Learned estimates of DFT results for known or invented materials (not first-principles results):

monoclinic Al₂Sc₁₂Zr₃Mg₃N₂₄ [C2/m, No. 12]
functional: ML-r2SCAN
K0: 182 GPa

monoclinic Mg₄SiB₄PRh₁₀ [Pm, No. 6], neutral magnesium vacancy defect, under magnesium-rich conditions
functional: ML-r2SCAN
formation energy E_f: 2.32 eV